ML-r²SCAN gives Cu3Pd deposited on a-HfO2 (remark: a learned potential made the glass) an unrelaxed work of separation of 1.24 J/m2. ML-r²SCAN gives Si21.8W7Al6.3O46N18.8 glass (remark: a learned potential made the glass) a static dielectric constant of 7.22. ML-r²SCAN+rVV10 gives Tl4Br3F in Immm an effective mass of holes of 0.49 m₀. ML-r²SCAN+rVV10 predicts that the (010) surface of Cr3Si5B in Pmmm has an E_vac − EF of 4.46 eV. ML-r²SCAN gives SrCa6Mg5 in Cmmm a rigidity modulus of 12.6 GPa. ML-r²SCAN+rVV10 gives LaPO3 in R-3 a compression modulus of 74 GPa. ML-r²SCAN gives an Ag3Sn contact to InAlAs2 (001) an interfacial energy γ of 0.63 J/m2. ML-r²SCAN gives the (001) surface of K2BaInGaIr2S8 in P21/c an ionisation energy of 3.19 eV. ML-r²SCAN+U gives YbNpSi2O7 in C2 a predicted bandgap energy of 0.00 eV. ML-HSE06 predicts that Li on Ca's site in Sr3CaHg8O12 in P1 (remark: further charges may be stable) has an acceptor level (0/−) above Ev of 0.56 eV. ML-r²SCAN+rVV10 predicts that the (10-11) surface of Cu3NbTeSe3 in R3m (from the bulk band edges) has an ionisation energy of 4.65 eV. ML-HSE06+SOC gives the interface of Si1−xGex (x = 0.125) with Si1−xGex (x = 0.84375) on a (001) Si0.75Ge0.25 substrate (remark: this method failed a lab check) a barrier height for holes going from the first layer to the second layer of -0.70 eV. ML-r²SCAN predicts that Ti2TaN3 in P-4m2 (remark: without LO-TO splitting) has a highest optical phonon frequency at Γ of 596 cm-1. ML-r²SCAN gives the Mg_Ga–Ga_Mg double antisite in Mg7Ga5Sn in Imm2 (charge: 0) a close anti-site pair energy of 0.33 eV. ML-r²SCAN gives ordered Mg0.5Zn0.5HfAl4 in Imm2 a predicted bandgap energy of 0.00 eV. ML-r²SCAN+rVV10 with HSE06 band edges gives P63/mmc MoS2(0001) on P21/m HfS3(001), fit 2 a barrier height for holes going from the film to the substrate of 0.94 eV. an ML model of a dielectric-dependent hybrid+SOC predicts that the interface of KNbO3 with La0.5Bi0.5Al0.25Sc0.75O3 on a (001) PrScO3 substrate (remark: this method failed a lab check) has a barrier height for holes going from the first layer to the second layer of -0.58 eV. ML-HSE06+SOC gives ZnS0.1875Se0.8125/ZnS0.6875Se0.25Te0.0625 on GaAs(001) (remark: this method failed a lab check) a barrier height for holes going from the first layer to the second layer of -0.01 eV. ML-r²SCAN predicts that an ErAs contact to GaP (100) has an interfacial energy γ of 0.68 J/m2. an ML model of a learned potential predicts that aluminum silicon yttrium oxide glass (Al0.66Si0.19Y0.15O1.595) has a mass density of 3.18 g cm⁻³. ML-r²SCAN+rVV10 gives ML α-In2Se3 (octahedral In down) in contact with Au (100) an unrelaxed work of separation W_sep of 0.85 J/m2. ML-r²SCAN and PBEsol+U gives SrPbMgMoO6 in I-4 an ε∞ of 5.74. ML-r²SCAN+rVV10 predicts that La-S-As glass (40 at.% S and 12 at.% As, balance La) (remark: a learned potential made the glass) has an elastic modulus of 54 GPa. ML-r²SCAN gives Sr22.6Si21.7O35.1N20.6 glass (remark: a learned potential made the glass) a formation energy E_f of -2.41 eV per atom. ML-r²SCAN predicts that a dilute Zn solute in Sn in Fd-3m has a dissolution energy from the elemental solute of 0.50 eV. ML-r²SCAN predicts that Ag6Au2Sb in Immm has a compression modulus of 99 GPa. ML-r²SCAN+rVV10 gives Mg2ZnTe2S in Cmc21 a Tr(κL)/3 of the isotopically pure material at 300 K (BTE, r2SCAN functional) of 7.5 W/mK. ML-r²SCAN predicts that ScCu2 in I4/mmm (remark: without LO-TO splitting) has a highest optical phonon frequency at Γ of 262 cm-1. ML-r²SCAN+rVV10 gives the (001) surface of LaBi2O4F in P4/mmm a γ_surf of 0.57 J/m2. ML-r²SCAN predicts that largely disordered CaCd on amorphous ZrO2 (remark: a learned potential made the glass) has an unrelaxed work of separation of 3.20 J/m2. ML-r²SCAN+rVV10 with HSE06 band edges gives a film of Ag (001) on LaOCl (001) a Schottky barrier height for electrons of 1.44 eV. ML-r²SCAN+rVV10 gives a single yttrium impurity atom in Sb in R-3m a dissolution energy from the elemental solute of -1.10 eV.